Surrogate-model predictions

With estimated r2SCAN meta-GGA, we obtain for S diffusing interstitially in zircon-type ZrSiO4 (No. 141) (+2 charge state) a migration barrier of 1.39 eV. With ML-predicted HSE06 hybrid DFT, we obtain for the Ca–H complex (Ca_{Hf}–H_{i}) in ferroelectric orthorhombic hafnium dioxide an association energy (> 0 is attractive) for (Ca_{Hf}-H_{i})[−3] formed from Ca_{Hf}[−2] + H_{i}[−1] of 0.15 eV. With ML-predicted HSE06 hybrid DFT, we obtain for the Bi–W complex (BiGe–WGe) in germanium an association energy (> 0 is attractive) for neutral defects of 0.59 eV. Calculations on the Cr–H complex (Cr_{i}–H_{i}) in beta-trisilicon tetranitride (No. 176) with ML-HSE06 hybrid DFT (remark: shallow levels aren't counted) yield a triple donor level (+2/+3) above Ev of 0.64 eV. With surrogate HSE06 hybrid DFT, we obtain for Y on Al's site next to interstitial Ni in α-Al2O3 (R-3c) an association energy (> 0 is attractive) for (Y_{Al}-Ni_{i})[0] formed from Y_{Al}[0] + Ni_{i}[0] of 0.3 eV. With surrogate HSE06 hybrid DFT, we obtain for the Si–Li complex (Si_{N}–Li_{i}) in gallium mononitride an association energy (> 0 is attractive) for (Si_{N}-Li_{i})[+1] formed from Si_{N}[0] + Li_{i}[+1] of 0.33 eV. Calculations on the B–K complex (BN–KB) in boron nitride (No. 216) with estimated HSE06 hybrid DFT yield an association energy (> 0 is attractive) for (B_{N}-K_{B})[+1] formed from B_{N}[0] + K_{B}[+1] of 4.09 eV. With estimated HSE06 hybrid DFT, we obtain for Ti on Si's site next to interstitial Be in 4H-SiC (P63mc) (remark: shallow levels aren't counted) an acceptor level (−1/0) above Ev of 2.84 eV. With surrogate HSE06 hybrid DFT, we obtain for the C–Cu complex (C_{Si}–Cu_{i}) in zinc-blende SiGe (ordered mixed crystal) an association energy (> 0 is attractive) for (C_{Si}-Cu_{i})[+1] formed from C_{Si}[0] + Cu_{i}[+1] of 0.21 eV. Calculations on Fe diffusing interstitially in β-gallia (No. 12) (+1 charge state) with ML-r2SCAN meta-GGA yield a migration barrier of 0.14 eV. Calculations on the Re–O complex (Re_{Al}–O_{i}) in aluminium nitride with ML-estimated HSE06 hybrid DFT yield an association energy (> 0 is attractive) for (Re_{Al}-O_{i})[+3] formed from Re_{Al}[+3] + O_{i}[0] of 0.07 eV. Calculations on the Ge–Li complex (GeSi–LiSi) in alpha-quartz silicon(IV) oxide (No. 154) with estimated HSE06 hybrid DFT yield an association energy (> 0 is attractive) for neutral defects of 0.57 eV.